Machine-learning estimates, not calculations

According to ML-estimated HSE06, a complex of a Cd atom occupying a Si site and Ge in place of one Si atom in low quartz (SiO2) has a binding energy (positive if they attract) (Fermi level at the valence band's top) of 0.21 eV.
According to ML-estimated HSE06, migration of interstitial Y in SiGe in F-43m (ordered zinc-blende, charge +1) has a migration barrier of 1.77 eV.
According to estimated HSE06, Cl occupying one O site and one Re atom in place of a host Ga atom side by side in beta-Ga2O3 in C2/m has a fixed-charge binding energy for Cl_O(+1) + Re_Ga(0) → Cl_O–Re_Ga(+1) of 0.04 eV.
According to ML-HSE06, the 1NN complex of the Ge-on-La substitution with a single As atom replacing O in hexagonal La2O3 in P-3m1 (remark: shallow levels aren't counted) has a transition level above valence band (-2/-4) of 4.69 eV.
At the ML-predicted HSE06 level, Re on In moving with a neighbouring V_In carrying total charge +1 in In2O3 in Ia-3 (bixbyite) shows a migration barrier of 3.39 eV.
According to ML-r2SCAN, O_Co + V_Co complex in Co in P63/mmc (hcp) has a migration enthalpy of 0.75 eV.
At the estimated HSE06 level, the In_C-P_Si complex in 4H-SiC (remark: shallow levels aren't counted) shows a +1/0 level relative to the VBM of 1.09 eV.
According to surrogate HSE06, the nearest-neighbour configuration of P at a site normally held by Hf and an extra N atom between lattice sites in monoclinic HfO2 in P21/c has a Fermi-level-dependent binding energy at the host's own trapped hole's level of 1.62 eV.
According to ML-predicted HSE06, the In_Sn-Ti_Sn pair in rutile SnO2 has a binding energy for E_F pinned at mid-gap of 0.15 eV.
At the surrogate HSE06 level, the S_O-Co_i pair in θ-Al2O3 shows a binding energy of the complex formed via S_O(0) + Co_i(0) → S_O–Co_i(0) of 0.36 eV.
At the surrogate HSE06 level, the Hf vacancy in the first coordination shell of an empty Hf lattice site in Hf0.5Zr0.5O2 in hafnia's polar orthorhombic form, with Hf and Zr in alternate (001) planes shows a charge-conserving binding energy for v_Hf(-4) + v_Hf(-4) → v_Hf–v_Hf(-8) of -1.38 eV.
According to ML-predicted HSE06, the nearest-neighbour pair of an interstitial Cu atom and an interstitial Cl atom in anatase (TiO2) has a binding energy (positive if they attract) (Cl_i(+1) + Cu_i(+2) → Cl_i–Cu_i(+3)) of 0.01 eV.
According to surrogate HSE06, the nearest-neighbour configuration of substitutional Mg on the In site and the P-on-O substitution in InGaZnO4 in P2/m (an ordered alloy) (remark: shallow levels aren't counted) has an energy of the +4/+2 transition below the conduction band bottom of 1.45 eV.
According to ML-HSE06, a missing O atom next to a Li interstitial in wurtzite BeO in P63mc (remark: shallow levels aren't counted) has a -1/-3 ionization level above the VBM of 8.1 eV.
According to ML-predicted HSE06, a vacancy left by a missing C atom adjacent to the Zr_C substitutional defect in diamond (C) (remark: shallow levels aren't counted) has a E(+1/0) − E_VBM of 0.51 eV.
At the ML-estimated HSE06 level, the Fe_In substitutional defect and the N-on-P substitution on neighbouring sites in cubic InP in F-43m shows a binding energy with the Fermi level at the conduction band's bottom of 0.15 eV.